# ML estimates for real and hypothetical materials (not first-principles results)

Q: What does ML-r2SCAN+rVV10 with HSE06 band edges give for Rh(111) on Y2SiO5(001) (X2 oxyorthosilicate structure)?
A: The Schottky barrier height for electrons is 3.71 eV.